# Estimates from a network trained on simulations for possibly hypothetical materials (not simulated directly)

We ran ML-r²SCAN with HSE06 band edges on Se vacancy in AgCuZnSiSe4 in I222 (in the growth that favours it most) (remark: further charges may be stable) and found that its energy of formation for net charge +1 with the electron chemical potential at the VBM is 2.06 eV.